{"compound": "Ge2Si2OS7", "space_group": "I41/a", "method": "ML-r2SCAN", "remark": "without LO-TO splitting", "highest-frequency Γ mode without LO–TO splitting [cm⁻¹]": 870}
{"compound": "ScPtCu", "space_group": "F-43m, No. 216", "method": "ML-r2SCAN", "remark": "without LO-TO splitting", "highest-frequency Γ mode without LO–TO splitting [cm⁻¹]": 239}
{"compound": "Cr(SH)S", "space_group": "Pnma", "method": "ML-r2SCAN", "remark": "without LO-TO splitting", "highest-frequency Γ mode without LO–TO splitting [cm⁻¹]": 2023}
{"compound": "BaTmFe4O7", "space_group": "P2_1, No. 4", "method": "ML-r2SCAN+U", "remark": "without LO-TO splitting", "highest-frequency Γ mode without LO–TO splitting [cm⁻¹]": 681}
{"compound": "Ag2Mg2Te3", "space_group": "R-3m, No. 166", "method": "ML-r2SCAN+rVV10", "remark": "without LO-TO splitting", "highest-frequency Γ mode without LO–TO splitting [cm⁻¹]": 221}
{"compound": "BP2O5", "space_group": "Cmcm", "method": "ML-r2SCAN+U", "remark": "without LO-TO splitting", "highest-frequency Γ mode without LO–TO splitting [cm⁻¹]": 1375}
{"compound": "CaBi2O4", "space_group": "C2/m", "method": "ML-r2SCAN+U", "remark": "without LO-TO splitting", "highest-frequency Γ mode without LO–TO splitting [cm⁻¹]": 572}
{"compound": "La3CeTe8S4", "space_group": "P-1, No. 2", "method": "ML-r2SCAN+rVV10", "remark": "without LO-TO splitting", "highest-frequency Γ mode without LO–TO splitting [cm⁻¹]": 279}
{"compound": "Sr2Co(BO3)2", "space_group": "C2/m, No. 12", "method": "ML-PBEsol+U", "remark": "without LO-TO splitting", "highest-frequency Γ mode without LO–TO splitting [cm⁻¹]": 1242}
{"compound": "Al3InW2O12", "space_group": "C2/c", "method": "ML-r2SCAN", "remark": "without LO-TO splitting", "highest-frequency Γ mode without LO–TO splitting [cm⁻¹]": 943}
{"compound": "VIrAs", "space_group": "Pnma, No. 62", "method": "ML-r2SCAN", "remark": "without LO-TO splitting", "highest-frequency Γ mode without LO–TO splitting [cm⁻¹]": 297}
{"compound": "ZrBi12O20", "space_group": "I23, No. 197", "method": "ML-r2SCAN", "remark": "without LO-TO splitting", "highest-frequency Γ mode without LO–TO splitting [cm⁻¹]": 686}
{"compound": "CdB2O4", "space_group": "C2/c, No. 15", "method": "ML-r2SCAN", "remark": "without LO-TO splitting", "highest-frequency Γ mode without LO–TO splitting [cm⁻¹]": 1175}
{"compound": "CuBe2BS4", "space_group": "Pmc2_1, No. 26", "method": "ML-r2SCANh", "remark": "without LO-TO splitting", "highest-frequency Γ mode without LO–TO splitting [cm⁻¹]": 720}
{"compound": "ZnGa2TiO6", "space_group": "R3, No. 146", "method": "ML-r2SCAN", "remark": "without LO-TO splitting", "highest-frequency Γ mode without LO–TO splitting [cm⁻¹]": 713}
{"compound": "LaScUN4", "space_group": "C2/c, No. 15", "method": "ML-HSE06", "remark": "without LO-TO splitting", "highest-frequency Γ mode without LO–TO splitting [cm⁻¹]": 735}
{"compound": "Y6MoO12", "space_group": "R-3, No. 148", "method": "ML-r2SCAN+rVV10", "remark": "without LO-TO splitting", "highest-frequency Γ mode without LO–TO splitting [cm⁻¹]": 774}
{"compound": "Hf7SnO16", "space_group": "P-1, No. 2", "method": "ML-r2SCAN", "remark": "without LO-TO splitting", "highest-frequency Γ mode without LO–TO splitting [cm⁻¹]": 781}
{"compound": "Sr2GaTaO6", "space_group": "Pmn2_1, No. 31", "method": "ML-r2SCAN", "remark": "without LO-TO splitting", "highest-frequency Γ mode without LO–TO splitting [cm⁻¹]": 860}
{"compound": "ScAsSeS", "space_group": "Pmmm, No. 47", "method": "ML-r2SCAN", "remark": "without LO-TO splitting", "highest-frequency Γ mode without LO–TO splitting [cm⁻¹]": 305}
{"compound": "CsCd5Te7Se2", "space_group": "P-1", "method": "ML-r2SCAN+rVV10", "remark": "without LO-TO splitting", "highest-frequency Γ mode without LO–TO splitting [cm⁻¹]": 211}
{"compound": "Ba2Te2IrPtO12", "space_group": "I41md", "method": "ML-r2SCAN", "remark": "without LO-TO splitting", "highest-frequency Γ mode without LO–TO splitting [cm⁻¹]": 760}
{"compound": "Ga2Se2S", "space_group": "Cc, No. 9", "method": "ML-r2SCAN", "remark": "without LO-TO splitting", "highest-frequency Γ mode without LO–TO splitting [cm⁻¹]": 372}
{"compound": "TmScSb2Se6", "space_group": "I4/mcm", "method": "ML-r2SCAN", "remark": "without LO-TO splitting", "highest-frequency Γ mode without LO–TO splitting [cm⁻¹]": 249}